Machine-learning estimates, not calculations

ML-r2SCAN+rVV10 gives Ir(111)/Sr2Si(001) (remark: this method failed a lab check: work of separation) a W_sep of 2.98 J/m2.
ML-r2SCAN+rVV10 gives GeSe(100)/CuSbS2(001) a W_sep of 0.4 J/m2.
ML-r2SCAN+rVV10 gives MgI2(0001)/CaSe(100) a W_sep of 0.19 J/m2.
ML-r2SCAN+rVV10 gives CoPt(001)/MgAl2O4(100) (remark: this method failed a lab check: work of separation) a W_sep of 2.06 J/m2.
ML-r2SCAN+rVV10 predicts that Pm-3m Sr3SnO(110) on P4/nmm LiOH(001) (remark: this method failed a lab check: work of separation) has a W_sep of 0.62 J/m2.
ML-r2SCAN+rVV10 predicts that HfW2(110)/Ti2AlC(0001) has a W_sep of 4.41 J/m2.
ML-r2SCAN+rVV10 predicts that ScRh3(100)/Nb3Sn(100) has a W_sep of 5.08 J/m2.
ML-r2SCAN+rVV10 gives Au(111)/MgAl2O4(111) (remark: this method failed a lab check: work of separation) a W_sep of 1.56 J/m2.
ML-r2SCAN+rVV10 predicts that ErMg(100)/BeTe(110) (remark: this method failed a lab check: work of separation) has a W_sep of 1.59 J/m2.
ML-r2SCAN+rVV10 gives KAuO2(001)/BaZnO2(10-10) a W_sep of 0.69 J/m2.
ML-r2SCAN+rVV10 predicts that BaMoO3(100)/MoN(10-10) has a W_sep of 3.42 J/m2.
ML-r2SCAN+rVV10 predicts that SrUO4(01-12)/RbYS2(11-20) has a W_sep of 0.85 J/m2.
ML-r2SCAN+rVV10 gives HfRu(110)/TmOI(001) (remark: this method failed a lab check: work of separation) a W_sep of 0.83 J/m2.
ML-r2SCAN+rVV10 gives Tm(10-11)/TaS2(0001) a W_sep of 3.28 J/m2.
ML-r2SCAN+rVV10 predicts that R-3m BaTiF6(10-10) on I41/a CaZnF4(001) has a W_sep of 0.71 J/m2.
ML-r2SCAN+rVV10 gives Ni2Si(001)/Lu2Si2O7(010) (remark: this method failed a lab check: work of separation) a W_sep of 1.38 J/m2.
ML-r2SCAN+rVV10 gives YN(100)/KMgF3(100) a W_sep of 0.73 J/m2.
ML-r2SCAN+rVV10 gives P21/m Ta2Se3(10-1) on P4/mcc TaTe4(100) a W_sep of 0.33 J/m2.
ML-r2SCAN+rVV10 predicts that Ag(001) on Ti-ended Ti2AlN(0001) (211 MAX structure) (remark: this method has passed no lab check, and failed one on pairs that react) has a W_sep of 3.3 J/m2.
ML-r2SCAN+rVV10 predicts that ZrPtGe(100)/ThGe(100) has a W_sep of 2.53 J/m2.
ML-r2SCAN+rVV10 gives the Pd(001)–NiGe(011) interface (remark: this method has passed no lab check, and failed one on pairs that react) a W_sep of 3.49 J/m2.
ML-r2SCAN+rVV10 gives YCu5(0001)/MoC(10-11) a W_sep of 3.24 J/m2.
ML-r2SCAN+rVV10 gives Al(100)/SrSn(010) a W_sep of 0.95 J/m2.
ML-r2SCAN+rVV10 predicts that LaCd(100)/CuAu(110) has a W_sep of 2.72 J/m2.